This document contains no calculations or measurements, only machine-learned estimates of what each named method would give. Some random noise has been added.

When the antimony–zinc complex (SbSi–ZnSi) in diamond cubic Si (No. 227) is treated with estimated HSE06, the binding energy (positive if they attract) (between neutral defects) is 1.7 eV.
When the gold(001)/Al-terminated Nb2AlC(0001) boundary decorated with 1.00 ML of oxygen (remark: not checked against measurements) is treated with estimated r²SCAN, the work of separation after relaxation is about 0.38 J m⁻².
Checked the estimated HSE06 E_bind (positive means attraction) for neutral pair from neutral constituents for a defect pair of a substitutional Y impurity and an interstitial Mo atom (Y(Si)–Moᵢ) in diamond cubic elemental silicon and got 2.5 eV.
For the indium–titanium complex (In(La)–Ti(i)) in rhombohedral perovskite lanthanum aluminate, we find the estimated HSE06 pair binding energy (energy cost of separating the pair) for neutral pair from neutral constituents to be 4.3 eV.
Using estimated r²SCAN, we find that the relaxed work of separation (cost per unit area of detaching the film, with the impurity on the more favourable face) for a layer of iridium(001) on a substrate of zirconium silicate (100) with 4.2e14 atoms/cm² of fluorine sandwiched between them (remark: not checked against measurements) is about 0.8 J m⁻².
The estimated HSE06 data give the sequential binding energy (energy with which the preformed neutral cluster holds one further neutral interstitial) for vanadium at an interstitial site trapped by a vacancy whose nearest neighbours include two As in diamond cubic Si (Fd-3m) as 2.4 eV.
The table lists the estimated HSE06 pair binding energy for neutral pair from neutral constituents (positive means attraction) for Au on In's site next to Sc on In's site in zinc-blende InP (F-43m) as 0.1 eV.
